Estimates for ideal, clean interfaces

{"compound": "Pm-3m LaZn(111) on Pm-3m SrTiO3(100)", "method": "estimated r2SCAN+rVV10", "remark": "this method failed a lab check: work of separation", "W_sep [J m⁻²]": 2.4}
{"compound": "cubic MgPd(110)/rhombohedral MoB2(10-14)", "method": "estimated r2SCAN+rVV10", "W_sep [J m⁻²]": 2.6}
{"compound": "trigonal Sb2Te(0001)/rhombohedral Ti5Al2C3(0001)", "method": "estimated r2SCAN+rVV10", "W_sep [J m⁻²]": 2.5}
{"compound": "Pm-3m Fe4N(100) on F-43m GaSb(100)", "method": "estimated r2SCAN+rVV10", "remark": "this method failed a lab check: work of separation", "W_sep [J m⁻²]": 2.7}
{"compound": "tetragonal V3B2(110)/orthorhombic ZnSb(010)", "method": "estimated r2SCAN+rVV10", "remark": "this method failed a lab check: work of separation", "W_sep [J m⁻²]": 3.1}
{"compound": "cubic HfW2(110)/rhombohedral Cr2O3(01-12)", "method": "estimated r2SCAN+rVV10", "remark": "this method failed a lab check: work of separation", "W_sep [J m⁻²]": 3.2}
{"compound": "Mg(0001) on rutile-type GeO2(101)", "method": "estimated r2SCAN+rVV10", "remark": "this method failed a lab check: a work of adhesion's change between two substrates", "W_sep [J m⁻²]": 3.2}
{"compound": "orthorhombic SrCO3(001)/monoclinic InGa3N4(010) [wurtzite (11-20)]", "method": "estimated r2SCAN+rVV10", "W_sep [J m⁻²]": 1}
{"compound": "Au(001) on ZrN(001)", "method": "estimated r2SCAN+rVV10", "remark": "this method has passed no lab check, and failed one on pairs that react", "W_sep [J m⁻²]": 2.4}
{"compound": "P63/mmc V2AlC(0001) on Fd-3m MgCu2(111)", "method": "estimated r2SCAN+rVV10", "W_sep [J m⁻²]": 4.5}
{"compound": "hexagonal K3P(10-10)/hexagonal CuAlO2(11-20)", "method": "estimated r2SCAN+rVV10", "W_sep [J m⁻²]": 0.8}
{"compound": "cubic Al(111)/rhombohedral MgTiO3(01-12)", "method": "estimated r2SCAN+rVV10", "remark": "this method failed a lab check: work of separation", "W_sep [J m⁻²]": 1.4}
{"compound": "Pm-3m TbMg(100) on Pmmn Cu3Al(001)", "method": "estimated r2SCAN+rVV10", "W_sep [J m⁻²]": 2.7}
{"compound": "Fd-3m Si(110) on Fm-3m CeO2(110)", "method": "estimated r2SCAN+rVV10", "W_sep [J m⁻²]": 2.6}
{"compound": "Fm-3m LaMg3(111) on P-1 CaGe2O5(010)", "method": "estimated r2SCAN+rVV10", "remark": "this method failed a lab check: work of separation", "W_sep [J m⁻²]": 2.1}
{"compound": "cubic LaRh2(111)/cubic NbRh3(111)", "method": "estimated r2SCAN+rVV10", "W_sep [J m⁻²]": 3.5}